All results below come from a machine-learned surrogate that estimates what the named method would give; none is a calculation or measurement. Some random noise has been added.

In the case of the Au_i defect attached to a vacancy with one P on neighbouring lattice sites in silicon, the sequential binding energy (energy with which the preformed neutral cluster holds one further neutral interstitial) from ML-estimated HSE06 is 5.26 eV.
Going by ML-estimated HSE06, the complex binding energy (sum of the two neutral formation energies minus that of the neutral pair) for interstitial Al directly beside substitutional Y on the Si site in silicon should be 2.76 eV.
Based on ML-estimated HSE06, the interstitial detachment energy (cost of moving the added interstitial far from the cluster, all species neutral) for the defect in germanium made by adding the Al_i defect to a vacancy with two N on neighbouring lattice sites is estimated at 4.6 eV.
In the case of interstitial W with In substituting for Ge as its nearest neighbour in SiGe, the neutral-pair binding energy from ML-estimated HSE06 is 1.6 eV.
The table lists the ML-estimated HSE06 interstitial trapping energy (energy before capture minus energy after, neutral charge states throughout) for the Pd interstitial added to the dopant-decorated vacancy Se3V in Ge as 1.52 eV.
In ML-estimated HSE06, the pairing energy (isolated neutral defects minus neutral pair, positive if bound) associated with an interstitial C atom as a nearest neighbour of Sc on the Si sublattice in SiGe is 1.6 eV.
Using ML-estimated HSE06, we find that the binding energy (separated minus paired, all defects neutral) for germanium with an extra Au atom between lattice sites sitting right next to Se on a host lattice site is 1.28 eV.
We report the ML-estimated HSE06 neutral-pair binding energy (positive when the pair is more stable than its separate neutral parts) for the nearest-neighbour pair of an extra O atom between lattice sites and the Ba_Si substitutional defect in silicon as about 1.6 eV.
ML-estimated HSE06 puts the cumulative binding energy for a vacant site bordered by one N and two Mg in substitutional positions in germanium (remark: all defects neutral) at 3.7 eV.
The ML-estimated HSE06 value of the interstitial trapping energy for the W interstitial held at a vacant site bordered by four Ga in substitutional positions in silicon (remark: all defects neutral) is 2.2 eV.
